Machine-learning estimates for materials that may not exist (not simulated directly):

Within ML-r2SCAN, the LuMg<sub>2</sub>Ru<sub>4</sub>W(101) surface in I-4 is found to have a specific surface energy of 2.1 J/m².
the Heusler Co<sub>2</sub>GeMn(331) surface was studied in ML-r2SCAN, where its specific surface energy equals 2.3 J/m².